Properties predicted by machine learning for possibly hypothetical materials (not simulated directly):

ML-r²SCAN gives the (101) tetragonal Ba3SnO5 surface (P4/ncc, No. 130) (from the bulk band edges) a VBM depth below vacuum of 4.41 eV. ML-r2SCAN+rVV10 gives BaNbGa2Bi6 (Pmn21) a bulk modulus B of 45.6 GPa. ML-r²SCAN predicts that trigonal Ca2ScUS6 (P-3m1, No. 164) (T = 300 K) has a κ_lat without phonon-isotope scattering of 4.0 W/m-K. ML-r2SCAN+rVV10 predicts that a cubic ZnS(110)/cubic HoHg(110) junction (remark: this method failed a lab check) has a work of separation (WoS) of 1.78 J m⁻². ML-r²SCAN predicts that glassy Ti26.3Hf5.1Bi2.4O66.3 (remark: a learned potential made the glass) has a dielectric constant κ (static) of 29.7. ML-r2SCAN+rVV10 gives glassy antimony-sulfur (55 at.% Sb and 45 at.% S) (remark: a learned potential made the glass) a ΔEf of -0.10 eV atom⁻¹. ML-r2SCAN on a learned potential's paths gives v_Cu migration in famatinite-type Cu3SbSe4 (path: the easiest) an activation energy for migration of 0.83 eV. ML-r2SCAN+rVV10 gives a cubic ZnSe(110)/cubic SrN2O6(111) junction (remark: this method failed a lab check) a work of separation (WoS) of 0.23 J m⁻². ML-r2SCAN+rVV10 gives rock salt-type ZrN(001) with a Zn(0001) overlayer (remark: this method failed a lab check) an interfacial cleavage energy of 1.61 J m⁻². ML-r²SCAN gives the a-SiO2/a-HfO2 interface with Cs–P oxide interlayer (cation ratio 75:25) (remark: a learned potential made the glass; this method failed a lab check; the HfO2 is largely crystalline) a ΔVt of -1.812 V. ML-HSE06+SOC gives the Si1−xGex (x = 0.90625)/Al0.125Ga0.875As0.75P0.25 interface, coherently strained to (001)-oriented GaAs (remark: this method failed a lab check) a valence band offset Ev(Si0.09375Ge0.90625) − Ev(Al0.125Ga0.875As0.75P0.25) of 0.66 eV. ML-r²SCAN predicts that Y8GeSe3S3 (R-3m) has a bulk modulus B of 76 GPa. ML-r²SCAN predicts that amorphous La35Ta24Y21Hf20 oxide (remark: a learned potential made the glass) has a dielectric constant κ (static) of 21.3. ML-r2SCAN+rVV10 gives Ga-terminated 211 MAX-type Ti2GaC(0001) with a Mo(110) overlayer (remark: this method failed a lab check) an interfacial cleavage energy of 4.25 J m⁻². ML-r²SCAN gives tetragonal SrCa(OH)2Cl2 (P-42c, No. 112) an effective mass of holes of 3.8 mₑ. ML-r2SCAN+rVV10 gives the ZrTeSe bilayer (remark: this method failed a lab check) a reversible work of separation per unit interface area of 0.295 J m⁻². ML-r²SCAN gives monoclinic Ag2ScF5 (C2/c, No. 15) an effective mass of electrons of 0.62 mₑ. ML-HSE gives monoclinic PdRhF6 (P21/c, No. 14) a predicted band-gap energy of 1.41 eV. ML-HSE predicts that rhombohedral CoSiNi5AsO11 (R-3m, No. 166) has a high-frequency dielectric constant of 4.46. ML-DD-RSH-CAM with spin-orbit coupling gives rhombohedral BeHgO2 (R-3m, No. 166) a predicted band-gap energy of 3.83 eV. ML-r2SCAN+rVV10 gives a tetragonal CuAl2(211)/cubic Si(110) junction, coincidence cell 4 (remark: this method failed a lab check) a work of separation (WoS) of 2.25 J m⁻². ML-r²SCAN gives glassy Si24.7Ba20.2O25.9N29.2 (remark: a learned potential made the glass) a dielectric constant κ (static) of 12.9. ML-r2SCAN with HSE06's shift gives glassy Al19Li16.7B8.8Si1.9O53.7 (remark: a learned potential made the glass; this method failed a lab check) a predicted Tauc band gap of 6.10 eV. ML-r²SCAN gives ScRh5Al6 (Immm) a plasma frequency ωp of 3.73 eV.